| crystal | symmetry | case | theory | remark | result |
|---|---|---|---|---|---|
| Ac6Al3GaFe2O18 | C2 | - | ML-r²SCAN+rVV10 | - | rigidity modulus 103 GPa |
| MgSe | Fm-3m | Mg migration by the vacancy mechanism, charge: 2, path: the easiest | ML-HSE06 on a learned potential's paths | - | barrier height for migration 1.01 eV |
| InSiSe3 bilayer | - | - | ML-r²SCAN+rVV10 | this method failed a lab check | reversible work of separation per unit interface area 0.251 J m⁻² |
| ZnFe2O4(100) (Fd-3m) on top of Y2GeO5(20-1) (C2/c) | - | - | ML-r²SCAN+rVV10 | this method failed a lab check | work of separation (WoS) 1.96 J m⁻² |
| Sr2CdTeO6 | C2/m | antisite Sr on the Cd sublattice | ML-DD-RSH-CAM | further charges may be stable | (0/+1) CTL above the VBM 1.25 eV |
| β-Al0.75In0.5Ga0.75O3/β-AlGaO3 on β-Al1.5Ga0.5O3(−201) | - | - | an ML model of a dielectric-dependent hybrid with spin–orbit coupling | this method failed a lab check | hole barrier from the first layer into the second layer 0.59 eV |
| MoSIr6 | P3m1 | - | ML-r²SCAN | - | enthalpy of formation -0.14 eV/atom |
| V18Se11S11 | C2/m | - | ML-rev-vdW-DF2 | - | enthalpy of formation -0.94 eV/atom |
| Ge2B2Se6ClF | P3 | - | ML-HSE06+D3 | - | estimated bandgap energy 2.61 eV |
| CdZnSi2P4 | I-4 | - | ML-r²SCAN | - | electronic part of the relative permittivity at the r²SCAN level 9.5 |
| Sr2Ca2Th2BiP | P4mm | - | ML-HSE | - | estimated bandgap energy 0.00 eV |
| K2SbCl3F2 | P2_12_12_1 | - | ML-r²SCAN | - | ε_inf 2.72 |
| KC6 | P6/mmm | - | ML-r²SCAN | - | rigidity modulus 74 GPa |
| β-Ga2O3/β-Al0.25Ga1.75O3 on β-Al1.25In0.5Ga0.25O3(−201) | - | - | an ML model of a dielectric-dependent hybrid with spin–orbit coupling | this method failed a lab check | hole barrier from the first layer into the second layer 0.01 eV |
| PtBi on Si(111) | - | - | ML-r²SCAN with HSE06 band edges | this method failed a lab check | electron injection barrier 0.70 eV |
| Rb3NaLi2Np2S8 | Imm2 | S vacancy | ML-DD-RSH-CAM | further charges may be stable | (0/+1) CTL above the VBM 1.91 eV |
| amorphous Si6Sb35Te17Se42 (at.%) | - | - | an ML model of a learned potential | - | mass density ρ_m 5.05 g/cm3 |
| AgBiSe2 | R-3m | Pb at the Bi position | ML-r²SCAN with HSE06 band edges | further charges may be stable | (-1/0) CTL above the VBM 0.00 eV |
| MgB9N(0001) (R-3m)/Si(111) (Fd-3m) interface | - | - | ML-r²SCAN+rVV10 with HSE06 band edges | - | hole barrier from the film into the substrate -0.62 eV |
| BaLa2Si2O8 | R-3m | - | ML-r²SCAN+rVV10 | without LO-TO splitting | maximum zone-center phonon frequency (no LO-TO splitting) 956 cm-1 |
| Pm-3m SrTl(100) on Cmcm Pd3S(001) | - | - | ML-r²SCAN+rVV10 | this method failed a lab check | work of separation (WoS) 2.70 J m⁻² |
| K2Ca2USe6 | C2/m | at 300 kelvin | ML-r²SCAN+rVV10 | - | phonon thermal conductivity of the isotopically pure crystal 1.64 W/(m K) |
| Zr8Cu | I4/m | - | ML-r²SCAN | - | bulk modulus 91 GPa |
| Sc3Mg2Ir | Cmmm | - | ML-r²SCAN | - | estimated bandgap energy 0.00 eV |